Learned estimates of DFT results for possibly hypothetical materials (not simulated directly).

compound, space group, functional, remark, result
amorphous As44Sb11Ge8S37, -, ML-r²SCAN+rVV10, a learned potential made the glass, Young modulus 21.9 GPa
Y₃Ti₃Al₂(1 0 0), Cmcm, ML-r²SCAN, -, work function 3.41 eV